compound  space group  functional  real part ε_1 of the complex permittivity for 633 nm light
Mo2Pd4Pt3  P-1  ML-DFT-r2SCAN  -6